ML estimates for real and hypothetical materials (not simulated directly).

Formula & Space group & Method & Enthalpy of formation [eV atom⁻¹] \\
\hline
orthorhombic AgMg$_2$AsO$_4$ & Cccm, no. 66 & ML-DFT (r2SCAN) & -1.92 \\